At the ML-r2SCAN with HSE06 band edges level, W incorporated on the Ta sublattice (W_Ta) in Li8Ta2O9 (space group P-1) (remark: further charges may be stable) shows a transition level above valence band (+1/0) of 4.1 eV.
At the ML-r2SCAN with HSE06 band edges level, Al on Mg's site in MgZrV2O8 (space group I-4m2) (remark: further charges may be stable) shows a transition level above valence band (+1/0) of 3.4 eV.
At the ML-r2SCAN with HSE06 band edges level, Ba incorporated on the Ag sublattice (Ba_Ag) in Ag3PS4 (silver orthothiophosphate) (space group Pmn2_1) (remark: further charges may be stable) shows a transition level above valence band (+1/0) of 2.1 eV.
At the ML-DD-RSH-CAM level, F incorporated on the O sublattice (F_O) in PdSe2O5 (space group C2/c) (remark: further charges may be stable) shows a transition level above valence band (+1/0) of 2.9 eV.
At the ML-r2SCAN with HSE06 band edges level, Ga vacancy in Ga2MoO5 (space group P-1) (remark: further charges may be stable) shows a transition level above valence band (+1/0) of 0.7 eV.
At the ML-hybrid DFT (HSE06) level, F on O's site in ZnIn2O4 (space group Fd-3m) (remark: further charges may be stable) shows a transition level above valence band (+1/0) of 2.9 eV.
At the ML-hybrid DFT (HSE06) level, P incorporated on the Cr sublattice (P_Cr) in CrO3 (chromic anhydride) (space group Ama2) (remark: further charges may be stable) shows a transition level above valence band (+1/0) of 1.4 eV.
According to ML-hybrid DFT (HSE06), La incorporated on the Sr sublattice (La_Sr) in Sr2TbSbO6 (space group P2_1/c) (remark: further charges may be stable; 4f levels left out) has a transition level above valence band (+1/0) of 5.1 eV.
According to ML-hybrid DFT (HSE06), Hf incorporated on the Lu sublattice (Hf_Lu) in Lu2Ti4O11 (space group C2/c) (remark: further charges may be stable) has a transition level above valence band (+1/0) of 4.2 eV.
According to ML-r2SCAN+rVV10 with HSE06 band edges, Te vacancy in Ag6NbVTe8 (space group P-42m) (remark: further charges may be stable) has a transition level above valence band (+1/0) of 0.3 eV.
At the ML-r2SCAN with HSE06 band edges level, Cl incorporated on the O sublattice (Cl_O) in CsOH (caesium hydroxide) (space group Pnma) (remark: further charges may be stable) shows a transition level above valence band (+1/0) of 4.5 eV.
At the ML-hybrid DFT (HSE06) level, interstitial Ca (Ca_i) in CaHfN2 (space group P4/nmm) (remark: further charges may be stable) shows a transition level above valence band (+1/0) of 2.4 eV.
According to ML-hybrid DFT (HSE06), S incorporated on the F sublattice (S_F) in LiSbF6 (lithium antimony hexafluoride) (space group R-3) (remark: further charges may be stable) has a transition level above valence band (+1/0) of 3.7 eV.
At the ML-r2SCAN with HSE06 band edges level, Si on N's site in AlN (space group P63mc) (remark: further charges may be stable) shows a transition level above valence band (+1/0) of 2.2 eV.
At the ML-hybrid DFT (HSE06) level, interstitial Se in Cd4SeO3 (space group Pmn21) (remark: further charges may be stable) shows a transition level above valence band (+1/0) of 0.7 eV.
According to ML-hybrid DFT (HSE06), N on O's site in BaO (space group Fm-3m) (remark: further charges may be stable) has a transition level above valence band (+1/0) of 1.1 eV.
According to ML-r2SCAN with HSE06 band edges, B on Zn's site in ZnB2O4 (space group Imma) (remark: further charges may be stable) has a transition level above valence band (+1/0) of 4.7 eV.
According to ML-hybrid DFT (HSE06), interstitial Rb in Rb12Zn3Si27As10 (space group R-3m) (remark: further charges may be stable) has a transition level above valence band (+1/0) of 1.3 eV.
According to ML-r2SCAN with HSE06 band edges, interstitial H (H_i) in V2O5 (vanadia) (space group Cc) (remark: further charges may be stable) has a transition level above valence band (+1/0) of 2.6 eV.
At the ML-r2SCAN with HSE06 band edges level, F incorporated on the O sublattice (F_O) in LiNb3O8 (lithium triniobate) (space group Cmcm) (remark: further charges may be stable) shows a transition level above valence band (+1/0) of 3.9 eV.
According to ML-DD-RSH-CAM, a Cl monovacancy (V_Cl) in PdTe2Cl6 (space group P-1) (remark: further charges may be stable) has a transition level above valence band (+1/0) of 2.0 eV.
At the ML-r2SCAN+rVV10 with HSE06 band edges level, Br on Se's site in BaSe (space group Fm-3m) (remark: further charges may be stable) shows a transition level above valence band (+1/0) of 2.8 eV.
According to ML-DD-RSH-CAM, W incorporated on the Nb sublattice (W_Nb) in MgNb2O6 (magnesium metaniobate) (space group P4_2/mnm) (remark: further charges may be stable) has a transition level above valence band (+1/0) of 3.5 eV.
At the ML-r2SCAN with HSE06 band edges level, interstitial Bi in BiPa7O19 (space group P-6c2) (remark: further charges may be stable) shows a transition level above valence band (+1/0) of 3.1 eV.
At the ML-r2SCAN with HSE06 band edges level, interstitial Dy in Dy(NO3)3 (space group P21/c) (remark: further charges may be stable; 4f levels left out) shows a transition level above valence band (+1/0) of 3.5 eV.
According to ML-DD-RSH-CAM, a H monovacancy (V_H) in NaGaH4 (sodium tetrahydridogallate) (space group Pnma) (remark: further charges may be stable) has a transition level above valence band (+1/0) of 5.0 eV.
According to ML-hybrid DFT (HSE06), Zr incorporated on the Dy sublattice (Zr_Dy) in RbDyS2 (space group R-3m) (remark: further charges may be stable; 4f levels left out) has a transition level above valence band (+1/0) of 2.6 eV.
At the ML-r2SCAN+rVV10 with HSE06 band edges level, V on Zn's site in Zn3In2Se6 (space group R3) (remark: further charges may be stable) shows a transition level above valence band (+1/0) of 1.3 eV.
At the ML-hybrid DFT (HSE06) level, a Ba monovacancy (V_Ba) in Ba2GeO4 (dibarium germanate) (space group Cmcm) (remark: further charges may be stable) shows a transition level above valence band (+1/0) of 0.6 eV.
According to ML-hybrid DFT (HSE06), Br on S's site in Zn2OS (space group I-42d) (remark: further charges may be stable) has a transition level above valence band (+1/0) of 2.6 eV.
At the ML-r2SCAN with HSE06 band edges level, vanadium incorporated on the Mg sublattice in MgSnN2 (magnesium tin nitride) (space group I-42d) (remark: further charges may be stable) shows a transition level above valence band (+1/0) of 2.2 eV.
At the ML-r2SCAN+rVV10 with HSE06 band edges level, a Gd antisite on the Ga site (Gd_Ga) in GdGaS3 (space group Cmc2_1) (remark: further charges may be stable) shows a transition level above valence band (+1/0) of 0.3 eV.